Approximate values from a learned model for possibly hypothetical materials (not simulated directly)

Crystal	Symmetry	System	Method	Change in total magnetic moment [μB]
Sr5As2O9	P321	neutral missing arsenic atom, in the arsenic-rich limit	ML-r2SCAN	1.03
NbPd9Sn2	P4/mmm	neutral Sn vacancy, Sn-rich	ML-r2SCAN	0.00